Learned estimates of DFT results for known or invented materials (not calculations).

According to ML-DFT-r2SCAN, a (121) slab of orthorhombic PbRb6O4 (lead rubidium oxide) in Pnna, #52 has a surface energy of 0.3 J m-2.

According to ML-r2SCAN+rVV10, amorphous Te0.9Hf0.1O2 (remark: a learned potential made the glass) has a per-atom formation energy of -1.3 eV per atom.

At the ML-DFT-HSE06 level, hexagonal Rb5Pu3O12 (rubidium plutonium oxide) in P-62m, #189 shows a predicted VBM–CBM gap of 2.1 eV.

According to ML-HSE06 + spin-orbit coupling, the interface of InAs with In0.625Ga0.375As0.5Sb0.5, (110) orientation, at the in-plane lattice constant of CdSe (remark: this method failed a lab check) has a barrier height for electrons going from the first layer to the second layer of 0.4 eV.

At the ML-r2SCAN on a learned potential's paths level, v_{Au} migration in cubic Au3As (gold arsenide) in Pm-3m, #221 (path: the easiest) shows a migration barrier of 0.3 eV.

At the ML model of the study of a defect (r2SCAN+rVV10, against HSE06's band edges) level, Zn on In's site in CdInPS in R3m (remark: further charges may be stable) shows a formation energy of the defect with the Fermi level at mid-gap, under growth conditions that favour it of 0.8 eV.

According to ML-DFT-r2SCAN, AuCu3/O-terminated diamond(111) has an interface energy per unit area of -1.4 J m-2.

At the ML-DFT-r2SCAN level, a (100) slab of cubic In4Sb3N in P-43m, #215 shows a hydrogen adsorption energy calculated with the r²SCAN functional of -0.3 eV.